Estimated by a model fitted to DFT

[ML-estimated r²SCAN+rVV10] TiSi-terminated Ti₅Si₃(10−11) (Mn5Si3 structure)–Au(001) interface (remark: this method has passed no lab check, and failed one on pairs that react): work of separation = 3.16 J/m²
[ML-estimated r²SCAN+rVV10] TaN(11-20) (P-6m2) on NiPS₃(001) (remark: this method failed a lab check: work of separation): work of separation = 1.77 J/m²
[ML-estimated r²SCAN+rVV10] Ti₃AlN(110) on Pb₂OClF(010) (remark: this method failed a lab check: work of separation): work of separation = 1.4 J/m²
[ML-estimated r²SCAN+rVV10] P63/mmc Hf(0001) on Fd-3m LuIr2(111): work of separation = 6.01 J/m²
[ML-estimated r²SCAN+rVV10] Pm-3m YZn(110) on Im-3m Ir3Ge7(110): work of separation = 2.95 J/m²
[ML-estimated r²SCAN+rVV10] GeS(100) on Sn₂S₃(001): work of separation = 0.29 J/m²
[ML-estimated r²SCAN+rVV10] TiIr₃(110) on LaCu₂(10-10): work of separation = 4.27 J/m²
[ML-estimated r²SCAN+rVV10] Pd₂Si(10-10) on V₃Si(110): work of separation = 4.52 J/m²